Learned estimates of DFT results for possibly hypothetical materials (not first-principles results).

We ran ML-r2SCAN+rVV10 shifted to the HSE06 gap on Br3H4NSr [P4_2nm, tetragonal] and found that its n(0) is 1.74.